Read every value below as a machine-learned estimate of what the stated method would give, not as a calculation or measurement. Some random noise has been added.

Modelling one Sb atom in place of a host C atom with Zr at a site normally held by C as its nearest neighbour in diamond with ML-estimated HSE06, one finds that the pairing energy (isolated neutral defects minus neutral pair, positive if bound) is 0.4 eV.
Applied to a vacant Ga site and the Ru interstitial side by side in zinc-blende GaP, ML-estimated HSE06 gives the pairing energy (isolated neutral defects minus neutral pair, positive if bound) as 4.5 eV.
For the pair binding strength (energy by which the neutral pair lies below its separate neutral constituents) for a defect pair in AlN with substitutional W on the Al site next to a vacancy on the Al sublattice, the ML-estimated HSE06 value is 2.6 eV.
For reference, the ML-estimated HSE06 neutral-pair binding energy for the nearest-neighbour configuration of Sb occupying one N site and interstitial S in GaN (P63mc) is 0.9 eV.
Evaluating the binding energy (energy released when two neutral defects form a neutral pair) for interstitial Cu immediately neighbouring Ca at a site normally held by Hf in HfO2 (P21/c) with ML-estimated HSE06 gives 5.3 eV.
Using ML-estimated HSE06, we find that the binding energy (drop in energy from two distant neutral defects to one neutral pair) for TiO2 (I41/amd) with H at an interstitial site sitting right next to the Nb_i defect is 0.1 eV.
For reference, the ML-estimated HSE06 pair binding energy (energy of the isolated neutral defects minus that of the neutral pair) for WSe2 (P63/mmc) with the F_i defect sitting right next to one P atom in place of a host Se atom is about 2.38 eV.
The ML-estimated HSE06 result for the pairwise binding energy of a single Co interstitial in the first coordination shell of Li at an interstitial site in ZrO2 (remark: all defects neutral) is 0.4 eV.
The ML-estimated HSE06 functional places the neutral complex binding energy for the Ni_i defect and Re substituting for Si side by side in SiC (P63mc) at 2.7 eV.
Estimated pair binding energy (energy of the isolated neutral defects minus that of the neutral pair) for a complex of substitutional Sn on the W site and an added Cu atom on top of the layer at nearest-neighbour separation in monolayer WSe2 (ML-estimated HSE06): about 2.07 eV.
[ML-estimated HSE06] The neutral-state binding energy for substitutional Si on the O site as a nearest neighbour of one N atom in place of a host O atom in rutile TiO2 is about 0.68 eV.
The predicted neutral binding energy (referenced to the two isolated neutral defects, positive if pairing is favoured) for the nearest-neighbour pair of Au at a site normally held by Si and a single Li atom replacing Si in SiC (F-43m), using ML-estimated HSE06, is 0.8 eV.
For the nearest-neighbour pair of the F-on-O substitution and a single Zn atom replacing Cu in Cu2O (Pn-3m), ML-estimated HSE06 gives the pair stabilization energy (energy saved by combining two neutral defects into a neutral complex) as 2.11 eV.
